At the ML-r2SCAN meta-GGA level, CaAl4GeO3F4 (P4/nmm) shows a r2SCAN electronic dielectric constant of 4.05.

At the ML-HSE06, on the structure from r2SCAN+U level, MnPbGeO$_4$ (Pnma) shows an ε$_∞$ of 3.99.

At the ML-HSE06 hybrid DFT level, BiAgSr$_2$O$_6$ (P2$_1$/c) shows an ε$_∞$ of 5.12.

At the ML-HSE06 hybrid DFT level, Mg$_2$O$_5$P (Pnma) shows an ε$_∞$ of 2.51.

According to ML-HSE06 hybrid DFT, TaO$_2$H (Imma) has an ε$_∞$ of 4.84.

According to ML-r2SCAN+rVV10 and HSE06, AuSb$_2$Br$_{12}$ (P-1) has an ε$_∞$ of 4.63.

At the ML-r2SCAN meta-GGA level, B$_2$SO$_6$ (I4/m) shows an ε$_∞$ of 2.59.

According to ML-r2SCAN meta-GGA, BeFeO$_4$ (C2/m) has an ε$_∞$ of 6.87.